Rough figures, taken from calculations and perturbed at random

Formula; Symmetry; System; Theory; Remark; Result
monoclinic hafnium dioxide; P21/c, no. 14; Ta_Hf-N_O complex; approximate HSE06; -; pair binding energy (positive = bound) for N_O^-1 + Ta_Hf^-1 → (N_O–Ta_Hf)^-2 -0.62 eV
corundum (aluminium oxide); -; V_O-Si_Al complex; approximate HSE06; Si_Al–v_O can rearrange into a lower defect; pair binding energy (positive = bound) for Si_Al^+1 + V_O^+2 → (Si_Al–V_O)^+3 -0.56 eV
ordered Hf0.5Zr0.5O2; Pc, no. 7; Mg_Hf-Mg_Hf complex, ordered alloy phase; approximate HSE06; "the host may rearrange around Mg_Hf–Mg_Hf(0); the host may rearrange around Mg_Hf(0)"; pair binding energy (positive = bound) for neutral pair from neutral constituents 1.9 eV
alpha-quartz SiO2; P3221; Ge on Si's site next to N on O's site; approximate HSE06; -; pair binding energy (positive = bound) for Ge_Si^0 + N_O^+1 → (Ge_Si–N_O)^+1 0.56 eV
3C-carborundum; F-43m, no. 216; H_i-V_C complex; approximate HSE06; -; pair binding energy (positive = bound) for V_C^+1 + H_i^-1 → (V_C–H_i)^0 2.02 eV
wurtzite gallium(III) nitride; P63mc, no. 186; Li_i-C_N complex; approximate HSE06; -; pair binding energy (positive = bound) for C_N^0 + Li_i^+1 → (C_N–Li_i)^+1 0.17 eV